amorphous Mo59La41 oxynitride with 41% N | ML-r2SCAN with HSE06's shift (remark: a learned potential made the glass; this method failed a lab check) | predicted optical band gap (Tauc) 3.28 eV
glassy Ge8As20Se72 | ML-r2SCAN+rVV10 (remark: a learned potential made the glass) | formation energy -0.05 eV per atom
Ti5Al4 in P41212, (101) surface | ML-DFT-PBEsol | surface energy γ 1.96 J/m^2
FrAgF4 in Immm, (011) surface | ML-DFT-r2SCAN | surface energy γ 0.17 J/m^2
amorphous Ga28Ge26Co24Sn22 oxide | ML-r2SCAN+rVV10 (remark: a learned potential made the glass) | E 100 GPa
MgInAl in #12, neutral Al vacancy, Al-rich | ML-DFT-r2SCAN | formation energy 0.18 eV
SrY2O4 in #174 | ML-r2SCANh | predicted energy gap 4.78 eV
Y2Tc3Ca in #194 | ML-r2SCAN, quasi-harmonic to first order | α_V/3 at 300 K (r2SCAN) 9.0 ppm/K
Re(0001) coating on Sb2O3(100) (valentinite type) | ML-r2SCAN+rVV10 (remark: this method failed a lab check) | interfacial work of separation 0.83 J/m^2
Cs3Mo4O4(VO4)3 in P1, at 300 K | ML-r2SCAN+U | κ_L (isotopically pure) 1.37 W/m·K
Mg9Ti2Al12Cu3 in Immm | ML-r2SCAN, quasi-harmonic to first order | α_V/3 at 300 K (r2SCAN) 15.5 ppm/K
Sb(0001) coating on Sr-terminated SrHfO3(010) (orthorhombic perovskite type) | ML-r2SCAN+rVV10 (remark: this method failed a lab check) | interfacial work of separation 0.36 J/m^2
InSbS4 in P2/m | ML-r2SCAN+rVV10 | G-modulus 21.2 GPa
Cr3C2(001) on a Tl2BeF4(001) substrate | ML-r2SCAN+rVV10 with HSE06 band edges (remark: this method failed a lab check) | barrier height Φ_Bn 1.72 eV
CdTe(110) with a Te(10-10) overlayer, lattice match 2 | ML-r2SCAN+rVV10 (remark: this method failed a lab check) | interfacial work of separation 0.23 J/m^2
TbTe(100) on a LaCuOSe(102) substrate | ML-r2SCAN+rVV10 with HSE06 band edges (remark: this method failed a lab check; 4f levels left out) | barrier height Φ_Bn 0.89 eV
BaCu4Sb2 in #136 | ML-DFT-r2SCAN | formation energy per atom -0.30 eV per atom
AgInTiS3 in #63, S-on-Ti antisite | ML-DD-RSH-CAM (remark: further charges may be stable) | (-/0) charge transition level above the VBM 0.34 eV
Ba10Na2Li2PtO14 in #218 | ML-DFT-r2SCAN (remark: without LO-TO splitting) | highest-frequency Γ mode without LO–TO splitting 548 1/cm
IrN3 in #204, Ga-for-N substitution, under the most favorable growth conditions for the defect | ML-r2SCAN with HSE06 band edges (remark: further charges may be stable) | ΔH_f (E_F = E_VBM + E_g/2) 4.73 eV
Mg3RhSn in #63, (023)-oriented surface | ML-DFT-r2SCAN | work function Φ 3.66 eV
RbTlCu2O2 in #115 | ML-r2SCAN+U | m_e* 0.67 m₀
Re2Al in #139 | ML-DFT-r2SCAN | bare plasma frequency ω_pl 5.10 eV
AlSbO4 in Cmcm, O vacancy | ML-r2SCAN with HSE06 band edges (remark: further charges may be stable) | (0/+) charge transition level above the VBM 1.79 eV
Mg3Au4Ga7 in #12, (001)-oriented surface | ML-RPBE | RPBE ΔE_ads(*N) 0.60 eV
Zn2Si2AsP3 in #5, Al-for-Zn substitution, under the most favorable growth conditions for the defect | ML-r2SCAN with HSE06 band edges (remark: further charges may be stable) | ΔH_f (E_F = E_VBM + E_g/2) 0.24 eV
β-Al0.25In0.25Ga1.5O3/β-Al1.5Ga0.5O3 on β-Al0.75In0.25GaO3(−201) | an ML model of a dielectric-dependent hybrid + spin-orbit coupling (remark: this method failed a lab check) | conduction-band offset (β-Al1.5Ga0.5O3 minus β-Al0.25In0.25Ga1.5O3) 1.06 eV
KRbBaBrCl3 in #62 | ML-r2SCAN+rVV10 | formation energy per atom -2.47 eV per atom
CaP2SiO8 in P-3 | ML-DFT-r2SCAN | G-modulus 61 GPa
Pt2CdSb in Fm-3m | ML-PBEsol + spin-orbit coupling | bulk resistivity at room temperature 29.5 μΩ-cm
Au3In on Ge(001) | ML-r2SCAN with HSE06 band edges (remark: this method failed a lab check) | barrier height Φ_Bn 0.68 eV
K2C2 in P-62m, (10-10) surface | ML-DFT-r2SCAN | surface energy γ 0.26 J/m^2